## Ru2UTeO8 [P21/c]
ML-DFT (r2SCAN) results
electronic zero-frequency reflectivity R(0): 0.259

## sodium calcium cadmium antimonide Na2CaCdSb2 [Pmc2_1, No. 26]
ML-r²SCAN+rVV10 and r²SCAN results
piezoelectric voltage constant g33 maximized over crystal orientation: 75 mV m/N

## PdV8Ga7 [Pm-3m]
ML-revTPSS results
mass density: 7.67 g/cm^3

## Sc2GaF9 [R-3c]
ML-DFT (r2SCAN) results
Fröhlich α (holes): 11.0

## GaSiAsSe [P-3m1]
ML-r²SCAN shifted to the HSE06 gap results
n(0): 2.89

## niobium monotelluride (NbTe) [I4_1md, No. 109]
ML-r²SCAN+rVV10 results
mass density: 8.33 g/cm^3

## ZrTiZn6 intermetallic [P4/mmm, No. 123]
ML-DFT (r2SCAN) results
C33: 143 GPa

## YCrSe3 [Cm]
ML-hybrid DFT (HSE06) results
estimated smallest direct band-gap energy Eg,dir: 1.08 eV

## SrMg2NiH8 [P-3m1]
ML-DFT (r2SCAN) results
maximum polar LO phonon wavenumber: 1761 1/cm

## barium magnesium germanide Ba2Mg5Ge12 [R-3m, No. 166]
ML-DFT (r2SCAN) results
quasi-static Q_LSPR (−ε1/ε2) at 633 nm: 0.02

## CaEu2O14S2Se2 [P-1, No. 2]
ML-DFT (r2SCAN) results
estimated direct-gap volume deformation potential aV: -1.66 eV

## YSn5 intermetallic [Pmmn, No. 59]
ML-DFT (r2SCAN) results
free-carrier plasma energy without interband screening: 5.21 eV